Wherever a method is named below, the value is a machine-learned estimate of what it would give, not a calculation or measurement. Some random noise has been added.

For a system consisting of the N_i defect in the interfacial region of Nb$_{3}$Rh/Si(001) (remark: an idealized interface), the estimated r2SCAN segregation energy (energy change on moving the dopant from inside the semiconductor to its most stable interface site) is -2.2 eV.
System: In substituting for Si at the boundary between Si(001) and a film of a-Y$_{0.6}$B$_{0.4}$O$_{1.5}$ (remark: an idealized interface; a learned potential made the glass); functional: estimated r2SCAN; segregation energy (negative when the best interface site is more stable than a site inside the semiconductor): -0.37 eV.
Q: What is the estimated r2SCAN solute segregation energy (energy with the dopant at its preferred interface site less that with it in the semiconductor) for the Co interstitial at the boundary between Si(001) and a film of Hf$_{3}$Ge$_{2}$ (remark: an idealized interface)? A: about -2.4 eV.
The estimated r2SCAN dopant segregation energy (best interface site relative to the semiconductor interior, negative if the interface is preferred) for an extra Ni atom between lattice sites at the interface that Si(001) forms with YH$_{2}$ (remark: an idealized interface) is about -1.2 eV.
The estimated r2SCAN prediction for the interface segregation energy (lowest-energy interface site minus semiconductor bulk site) of substitutional Zn on the Si site at the SiGe(001) face beneath a layer of MoB (relaxed from COD 9008953) (remark: an idealized interface) is -1.2 eV.
[estimated r2SCAN] The segregation energy (final minus initial energy as the dopant leaves the semiconductor interior for the best interface site) for the Te_Si substitutional defect at the interface that Si(001) forms with a-Mg$_{0.8}$Al$_{0.2}$O$_{1.1}$ (remark: an idealized interface; a learned potential made the glass) is about -0.5 eV.
For a system consisting of one N atom in place of a host Si atom placed at the Ni$_{2}$B-on-Si(111) interface (remark: an idealized interface), the estimated r2SCAN energy of segregation (dopant at the optimal interface site minus dopant in the semiconductor) is -2.33 eV.
Estimated r2SCAN puts the interface segregation energy for an interface between YRh$_{2}$ and Si(001) containing Ge substituting for Si (remark: an idealized interface) at 0.0 eV.
The estimated r2SCAN result for the dopant segregation energy (best interface site relative to the semiconductor interior, negative if the interface is preferred) of an extra F atom between lattice sites in the interfacial region of Pd$_{3}$B/Si(001) (remark: an idealized interface) is -1.0 eV.
The estimated r2SCAN prediction for the interfacial segregation energy (energy at the preferred interface site, taking the semiconductor interior as zero) of the Zr_i defect at the interface of Si(001) with an overlayer of RhGe (remark: an idealized interface) is -2.7 eV.
Estimated best-site segregation energy (interface minus semiconductor interior) for the Fe interstitial in the interfacial region of a-Ti$_{0.8}$B$_{0.2}$O$_{1.63}$N$_{0.18}$/SiGe(001) (remark: an idealized interface; a learned potential made the glass) (estimated r2SCAN): -0.3 eV.
In the case of the Cr_i defect at the plane of contact between Be and SiGe(001) (remark: an idealized interface), the minimum segregation energy (interface minus semiconductor interior, at the most favourable site) from estimated r2SCAN is -1.5 eV.
With the estimated r2SCAN functional, the interface segregation energy for YNi on Si(001) with the P_Si substitutional defect at the interface (remark: an idealized interface) works out to -0.55 eV.
We report the estimated r2SCAN segregation energy per dopant atom for the N_i defect at the a-Al$_{2}$Mg$_{2}$O$_{5}$/Si(001) interface (remark: an idealized interface; a learned potential made the glass) as -1.1 eV.
